Estimates from a network trained on simulations for known or invented materials.

1. InNbO4 in C2/c, Cu on In's site, in the growth that favours it most: ML-r²SCAN with HSE06 band edges (remark: further charges may be stable) formation energy for E$_{F}$ in the middle of the band gap 0.84 eV
2. Sc10Ga12Te8Ir15Au5 in P4/mmm: ML-r²SCAN estimated band gap 0.00 eV
3. TiVSb in P4/nmm, (001) surface: ML-r²SCAN E$_{surf}$ 0.68 J m⁻²
4. Sr3Mg6Zn15Ga10 in Pm-3m: ML-PBEsol estimated band gap 0.00 eV
5. Zn$_{3}$AlPS$_{3}$ in R3m: ML-r²SCAN and HSE06 total (electronic + ionic) dielectric constant 8.5
6. CsHfAsO in P2$_{1}$/m: ML-HSE06 estimated band gap 1.51 eV
7. ErSb/diamond(111) contact: ML-r²SCAN interface energy per unit area 3.41 J m⁻²
8. amorphous La$_{2}$O$_{3}$-ZrO$_{2}$ (molar ratio 56.2:43.8): ML-r²SCAN+rVV10 (remark: a learned potential made the glass) elastic modulus 90 GPa